Estimated by a model fitted to DFT

formula & symmetry & case & theory & remark & result \\
\hline
HfO2 & Pca21 & In on Hf's site next to Sc on Hf's site & ML-HSE06 & shallow levels aren't counted & transition level (0/2−) above E$_v$ 1.14 eV \\
4H-CSi & P6$_3$mc, no. 186 & Ni$_{\mathrm{C}}$–S$_{\mathrm{Si}}$ pair & ML-estimated HSE06 & shallow levels aren't counted & acceptor level (0/1−) below E$_c$ 0.29 eV \\
θ-Al$_2$O$_3$ & C2/m, no. 12 & Cu$_{\mathrm{i}}$ migration, doubly positive & estimated r2SCAN & - & migration barrier 0.26 eV \\